Output of a DFT surrogate for possibly hypothetical materials:

Task: estimate the ML-r2SCAN on a learned potential's paths result for interstitial Ba (Baᵢ) diffusion in Ba₂ScGaO₅ (barium scandium gallium oxide) in P6₃/mmc, no. 194 (ion charge: 2, path: the easiest).
Answer: Em 0.56 eV

Task: estimate the ML-r2SCAN on a learned potential's paths result for O vacancy (V_O) diffusion in Ru₇WO₁₆ (ruthenium tungsten oxide) in R3, no. 146 (path: the easiest).
Answer: Em 1.49 eV

Task: estimate the ML-HSE06 on a learned potential's paths result for Ca vacancy (V_Ca) diffusion in BaCaFeSe₃ (barium calcium iron selenide) in Cmcm, no. 63 (ion charge: 1, path: the easiest).
Answer: Em 1.30 eV

Task: estimate the ML-r2SCAN on a learned potential's paths result for In vacancy (V_In) diffusion in ordered InAs₀.₇₅P₀.₂₅ in P-43m, no. 215 (ion charge: 3, path: the easiest).
Answer: Em 1.63 eV

Q: What does ML-r2SCAN on a learned potential's paths give for Al migration by the vacancy mechanism in FePd8Al2 in Immm (path: the easiest)?
A: The Em is 1.66 eV.

Q: What does ML-r2SCAN+rVV10 on a learned potential's paths give for Ba migration by the vacancy mechanism in Ba3Al2As4 in C2/c (charge: 2, path: the easiest)?
A: The Em is 0.87 eV.

Q: What does ML-r2SCAN on a learned potential's paths give for Mo vacancy (Vac_Mo) diffusion in intermetallic TiV₂Mo in Fm-3m, no. 225 (path: the easiest)?
A: The Em is 1.54 eV.

Q: What does ML-r2SCAN on a learned potential's paths give for interstitial Sr (Srᵢ) diffusion in CaFe2O4-type SrY₂O₄ (ion charge: 2, path: the easiest)?
A: The Em is 1.23 eV.

Task: estimate the ML-r2SCAN on a learned potential's paths result for Ni vacancy (V_Ni) diffusion in intermetallic CaMgNi₂ in Amm2, no. 38 (path: the easiest).
Answer: Em 0.80 eV

Q: What does ML-HSE06 on a learned potential's paths give for Co vacancy (V_Co) diffusion in Sr₈Co₃N₈ (strontium cobalt nitride) in C2/m, no. 12 (ion charge: 3, path: the easiest)?
A: The Em is 1.74 eV.

Task: estimate the ML-r2SCAN on a learned potential's paths result for Bi migration by the vacancy mechanism in Sc4CBiSb in Cmcm (path: the easiest).
Answer: Em 2.16 eV

Q: What does ML-r2SCAN on a learned potential's paths give for Zn migration by the interstitial mechanism in Zn3(BH4)3(BO3) in Cmc21 (charge: 2, path: the easiest)?
A: The Em is 0.63 eV.

Task: estimate the ML-r2SCAN on a learned potential's paths result for B vacancy (V_B) diffusion in Fe₃GaB (iron gallium boride) in R-3m, no. 166 (path: the easiest).
Answer: Em 1.73 eV

Task: estimate the ML-r2SCAN on a learned potential's paths result for Zn vacancy (V_Zn) diffusion in Y₂Zn₂Si₃ (yttrium zinc silicide) in Cmcm, no. 63 (path: the easiest).
Answer: Em 0.86 eV

Q: What does ML-r2SCAN on a learned potential's paths give for Zn migration by the vacancy mechanism in ScZrZn6 in P-6m2 (path: the easiest)?
A: The Em is 0.36 eV.

Task: estimate the ML-r2SCAN on a learned potential's paths result for Cu vacancy (V_Cu) diffusion in ordered Cu₂Cd₀.₅Zn₀.₅GeS₄ in P-42m, no. 111 (ion charge: 1, path: the easiest).
Answer: Em 1.03 eV

Task: estimate the ML-r2SCAN+rVV10 on a learned potential's paths result for interstitial O (Oᵢ) diffusion in Zn₄SnO₅ (zinc tin oxide) in R-3m, no. 166 (path: the easiest).
Answer: Em 0.88 eV

Q: What does ML-r2SCAN+rVV10 on a learned potential's paths give for S vacancy (V_S) diffusion in Ba₂NbS₄ (barium niobium sulfide) in I4/mmm, no. 139 (path: the easiest)?
A: The Em is 0.74 eV.

Task: estimate the ML-r2SCAN on a learned potential's paths result for La vacancy (V_La) diffusion in LaIn₃RuC₈ (lanthanum indium ruthenium carbide) in P4/mmm, no. 123 (path: the easiest).
Answer: Em 2.23 eV

Task: estimate the ML-r2SCAN on a learned potential's paths result for Ru vacancy (V_Ru) diffusion in intermetallic NbRu₇ in P-6m2, no. 187 (path: the easiest).
Answer: Em 1.83 eV

Task: estimate the ML-HSE06 on a learned potential's paths result for interstitial Ag (Agᵢ) diffusion in AgGaSe₂ (silver gallium selenide) in I-42d, no. 122 (ion charge: 1, path: the easiest).
Answer: Em 0.04 eV

Task: estimate the ML-r2SCAN on a learned potential's paths result for interstitial Cd (Cdᵢ) diffusion in Ca₂CdSe₃ (calcium cadmium selenide) in Cc, no. 9 (ion charge: 1, path: the easiest).
Answer: Em 0.37 eV

Q: What does ML-r2SCAN+rVV10 on a learned potential's paths give for Te vacancy (V_Te) diffusion in ZrTe₂ (zirconium telluride) in P-3m1, no. 164 (path: the easiest)?
A: The Em is 1.47 eV.

Q: What does ML-r2SCAN on a learned potential's paths give for Al vacancy (V_Al) diffusion in Dy₃AlTc₃O₁₂ (dysprosium aluminum technetium oxide) in P-1, no. 2 (ion charge: 3, path: the easiest)?
A: The Em is 2.87 eV.

Q: What does ML-r2SCAN on a learned potential's paths give for Ga vacancy (V_Ga) diffusion in Ga₂O₃ (gallium oxide) in Ia-3, no. 206 (ion charge: 3, path: the easiest)?
A: The Em is 1.47 eV.

Q: What does ML-HSE06 on a learned potential's paths give for interstitial Se (Seᵢ) diffusion in KCrGeSe₃ in P2₁/m, no. 11 (path: the easiest)?
A: The Em is 0.42 eV.

Task: estimate the ML-HSE06 on a learned potential's paths result for Ra vacancy (V_Ra) diffusion in RaSc₂(SnO₃)₄ in P-1, no. 2 (ion charge: 2, path: the easiest).
Answer: Em 2.07 eV

Task: estimate the ML-HSE06 on a learned potential's paths result for interstitial Cs (Csᵢ) diffusion in CsRb₂As (cesium rubidium arsenide) in Fm-3m, no. 225 (ion charge: 2, path: the easiest).
Answer: Em 0.04 eV

Task: estimate the ML-r2SCAN on a learned potential's paths result for interstitial Sc (Scᵢ) diffusion in Sc₄AsP₂Se in P2/m, no. 10 (path: the easiest).
Answer: Em 1.18 eV

Task: estimate the ML-r2SCAN on a learned potential's paths result for Ag vacancy (V_Ag) diffusion in cubic Ag₃PO₄ (ion charge: 1, path: the easiest).
Answer: Em 0.03 eV

Q: What does ML-HSE06 on a learned potential's paths give for interstitial Te (Teᵢ) diffusion in Cs₆ZnHg₇Te₁₁S₆ in C2/m, no. 12 (path: the easiest)?
A: The Em is 0.53 eV.

Q: What does ML-HSE06 on a learned potential's paths give for Sn vacancy (V_Sn) diffusion in Zn₂SnAs₂Se in I-4m2, no. 119 (ion charge: 1, path: the easiest)?
A: The Em is 1.44 eV.